1. tetragonal Zr3GeO8 (101)/cubic LaSe (100): ML-r²SCAN+rVV10 (remark: this method failed a lab check) work of separation 1.84 J/m²
2. PtRh2Ge4 (space group C2/m, no. 12): ML-r2SCAN meta-GGA plasma frequency 4.25 eV
3. melt-quenched amorphous Si20.1Ta8.5Sr8.5O48.4N14.5: ML-r2SCAN meta-GGA (remark: a learned potential made the glass) estimated gap with tail states 2.93 eV
4. Tl (0001)/Y2Si2O7 (110): ML-r²SCAN+rVV10 with HSE06 band edges electron barrier 2.32 eV
5. Mg0.1875Cd0.125Zn0.6875O/Mg0.125Zn0.875O on GaN(10−10): ML-HSE06+SOC (remark: this method failed a lab check) hole barrier from the first layer into the second -0.04 eV
6. a-Al0.7Dy0.3O1.5 on top of 4H-SiC: ML-r²SCAN with hybrid band edges (remark: a learned potential made the glass; this method failed a lab check; 4f levels left out) electron barrier 0.83 eV
7. Ni9VY2 (space group P4/mmm, no. 123): ML-r2SCAN meta-GGA resistivity at 300 K 25.7 μΩ cm
8. Ba7Sn2Sb2Rh (space group Pca2_1, no. 29): ML-r²SCAN+rVV10 estimated band gap 0.19 eV